A fitted model's guesses for possibly hypothetical materials (not calculations).

Formula; Method; Remark; Tensile modulus [GPa]
amorphous Al89Nb11 oxide; ML-r2SCAN+rVV10; a learned potential made the glass; 156
As52Te48 glass; ML-r2SCAN+rVV10; a learned potential made the glass; 20.3
amorphous Hf48Si31Al21 oxide; ML-r2SCAN+rVV10; a learned potential made the glass; 115
Ga63Se37 glass; ML-r2SCAN+rVV10; a learned potential made the glass; 58
Al0.61B0.22Si0.17O0.712N0.582 glass; ML-r2SCAN+rVV10; a learned potential made the glass; 167
Ge28S67Te5 glass; ML-r2SCAN+rVV10; a learned potential made the glass; 13.3
61.1TeO2-29.2Ta2O5-9.7Bi2O3 glass (mol%); ML-r2SCAN+rVV10; a learned potential made the glass; 61
Si10Sb11Te56Se23 glass; ML-r2SCAN+rVV10; a learned potential made the glass; 17.3
Hf0.57Sr0.43O0.869N0.468 glass; ML-r2SCAN+rVV10; a learned potential made the glass; 91
amorphous Ti69H16B15 at 2.522 g/cm³; ML-r2SCAN+rVV10; a learned potential made the glass; 153
amorphous Bi63Zr34Sr3 oxide; ML-r2SCAN+rVV10; a learned potential made the glass; 62
57.6HfO2-24.7TiO2-12.9Al2O3-4.7La2O3 glass (mol%); ML-r2SCAN+rVV10; a learned potential made the glass; 136
69.3TiO2-17Bi2O3-13.7Ta2O5 glass (mol%); ML-r2SCAN+rVV10; a learned potential made the glass; 91
amorphous Si50P27B23 oxide; ML-r2SCAN+rVV10; a learned potential made the glass; 51.9
amorphous Nb80Al20 oxide; ML-r2SCAN+rVV10; a learned potential made the glass; 72
32.5In2O3-38.4GeO2-29.1WO3 glass (mol%); ML-r2SCAN+rVV10; a learned potential made the glass; 75
amorphous Zn12Nb88; ML-r2SCAN+rVV10; a learned potential made the glass; 104
Sb61Te31Ge8 glass; ML-r2SCAN+rVV10; a learned potential made the glass; 27.1
Co54P24Ti22 glass; ML-r²SCAN; "a learned potential made the glass; the modulus is about 15% above a fully relaxed glass's"; 178
Co49Ni37P14 glass; ML-r²SCAN; "a learned potential made the glass; the modulus is about 15% above a fully relaxed glass's"; 140
Si0.5Y0.33Al0.17O0.803N0.631 glass; ML-r2SCAN+rVV10; a learned potential made the glass; 137
amorphous Al72Co28 oxide; ML-r2SCAN+rVV10; a learned potential made the glass; 150
amorphous Ti72Bi28 oxide; ML-r2SCAN+rVV10; a learned potential made the glass; 96
Te80H20 glass (2.341 g/cm3); ML-r2SCAN+rVV10; a learned potential made the glass; 29.6
La49Mg31N20 glass; ML-r²SCAN; "a learned potential made the glass; the modulus is about 15% above a fully relaxed glass's"; 39.2
Sb31Ti10Ge4Te55 glass; ML-r2SCAN+rVV10; a learned potential made the glass; 23.5
Sb7Te93 glass; ML-r2SCAN+rVV10; a learned potential made the glass; 19.6
48.1In2O3-26.7MgO-19.3CaO-5.9ZnO glass (mol%); ML-r2SCAN+rVV10; a learned potential made the glass; 105
amorphous Si79C21 at 2.445 g/cm³; ML-r2SCAN+rVV10; a learned potential made the glass; 145
Ge18Sb5Se44Si33 glass; ML-r2SCAN+rVV10; a learned potential made the glass; 31.2
37La2O3-31.1Ta2O5-31.9PbO glass (mol%); ML-r2SCAN+rVV10; a learned potential made the glass; 70
90.7HfO2-9.3Nb2O5 glass (mol%); ML-r2SCAN+rVV10; a learned potential made the glass; 139